amorphous niobium barium oxide (Ba/(Nb+Ba) = 0.22) by ML-r2SCAN meta-GGA (remark: a learned potential made the glass) -> static dielectric constant 20
amorphous In40Hf35Si13Ge12 oxide by ML-r2SCAN meta-GGA (remark: a learned potential made the glass) -> static dielectric constant 14
a-TaGaO$_x$ (Ta:Ga = 55:45) by ML-r2SCAN meta-GGA (remark: a learned potential made the glass) -> static dielectric constant 14
amorphous Si50Mo33Y17 oxide by ML-r2SCAN meta-GGA (remark: a learned potential made the glass) -> static dielectric constant 8
amorphous Si87Y13 oxide by ML-r2SCAN meta-GGA (remark: a learned potential made the glass) -> static dielectric constant 5.1
amorphous MgO/Ga2O3-doped SnO2 (20.7 mol% MgO and 3.6 mol% Ga2O3) by ML-r2SCAN meta-GGA (remark: a learned potential made the glass) -> static dielectric constant 14
a-Si-Ti-Hf-O-N (cation ratio Si:Ti:Hf = 65:26:9, N/(N+O) = 0.44) by ML-r2SCAN meta-GGA (remark: a learned potential made the glass) -> static dielectric constant 11
a-Si-Sr-O-N (cation ratio Si:Sr = 77:23, N/(N+O) = 0.46) by ML-r2SCAN meta-GGA (remark: a learned potential made the glass) -> static dielectric constant 9
amorphous As10Ti7Te83 by ML-r2SCAN meta-GGA (remark: a learned potential made the glass) -> static dielectric constant 34
a-SiZrZnO$_x$ (Si:Zr:Zn = 45:35:20) by ML-r2SCAN meta-GGA (remark: a learned potential made the glass) -> static dielectric constant 11
a-Al–C–H (29 at.% Al, 62 at.% C and 9 at.% H, 2.649 g/cc) by ML-r2SCAN meta-GGA (remark: a learned potential made the glass) -> static dielectric constant 15
a-Ge–Si–Sb–Te (45 at.% Ge, 22 at.% Si, 6 at.% Sb and 27 at.% Te) by ML-r2SCAN meta-GGA (remark: a learned potential made the glass) -> static dielectric constant 22